ML-r²SCAN gives Sr2La4Cu9Bi10As5 (Ibam) a r.m.s. Fermi speed of 6.03 ×10⁵ m/s.
ML-r²SCAN+rVV10 predicts that rhombohedral InGeAsSe (R3m, rhombohedral) has a magnetization M of 0.000 Bohr magnetons per atom.
ML-r²SCAN predicts that tetragonal Y2Mg3Al6Ag4Pd2 (I4mm, tetragonal) has a N(E_F) of 0.384 per eV per atom.
ML-r²SCAN predicts that orthorhombic Sc2Zn (Cmcm, orthorhombic) has a magnetization M of 0.019 Bohr magnetons per atom.